# Values estimated by a neural network (not first-principles results)

Compound & Method & Remark & ΦBp [eV] \\
\hline
Ta3Sn–AlN(000-1) interface & ML-r2SCAN with HSE06 band edges & this method failed a lab check & 3.3 \\
Mo2C–Ge(001) interface & ML-r2SCAN with HSE06 band edges & this method failed a lab check & 0.1 \\
Zr2Ni–AlN(000-1) interface & ML-r2SCAN with HSE06 band edges & this method failed a lab check & 4.0 \\
Ti2Ga on 3C-SiC(110) & ML-r2SCAN with HSE06 band edges & this method failed a lab check & 1.9 \\